{"compound": "SrₓCa₁₋ₓHfO₃ (x = 0.5)/PbHfₓGe₁₋ₓO₃ (x = 0.5), (001) orientation, at the in-plane lattice constant of GdScO₃", "method": "an ML model of a dielectric-dependent hybrid + spin-orbit coupling", "remark": "this method failed a lab check", "electron barrier from the first layer into the second [eV]": -2.14}
{"compound": "PbZrO3/Ba0.5Pb0.5Zr0.75Hf0.25O3 on KTaO3(001)", "method": "an ML model of a dielectric-dependent hybrid + spin-orbit coupling", "remark": "this method failed a lab check", "electron barrier from the first layer into the second [eV]": 0.57}
{"compound": "La₀.₅Bi₀.₅Al₀.₇₅Sc₀.₂₅O₃/KTaₓNb₁₋ₓO₃ (x = 0.5), (001) orientation, at the in-plane lattice constant of NaTa₀.₇₅Nb₀.₂₅O₃", "method": "an ML model of a dielectric-dependent hybrid + spin-orbit coupling", "remark": "this method failed a lab check", "electron barrier from the first layer into the second [eV]": -1.34}
{"compound": "Ca₀.₅Pb₀.₅Zr₀.₅Hf₀.₅O₃/LaScO₃, (001) orientation, at the in-plane lattice constant of LaAl₀.₅Y₀.₅O₃", "method": "an ML model of a dielectric-dependent hybrid + spin-orbit coupling", "remark": "this method failed a lab check", "electron barrier from the first layer into the second [eV]": 0.78}